# Estimates from a network trained on simulations

crystal & space group & method & result \\
\hline
La3InGe & Fmmm & ML-r²SCAN & formation energy -0.68 eV/atom \\
TiAl₁₂Ge₃O₂₆ & F4̄3m & ML-r²SCAN & static dielectric constant 9.3 \\